Machine-learning estimates, not calculations

| formula | space group | case | theory | remark | result |
|---|---|---|---|---|---|
| 4H-SiC | - | nearest-neighbour configuration of P at a site normally held by C and an extra Cl atom between lattice sites | ML-estimated HSE06 | - | binding energy associated with P_C(+1) + Cl_i(-1) → P_C–Cl_i(0) 0.56 eV |
| θ-Al2O3 | - | C substituting for O and a single N atom replacing O side by side | ML-predicted HSE06 | shallow levels aren't counted | ε(+2/+1) referenced to the valence band edge 2.4 eV |
| HfO2 | P21/c | Ru atom at an interstitial site [+2], monoclinic | ML-estimated HSE06 | - | energy barrier for diffusion (excluding formation) 3.68 eV |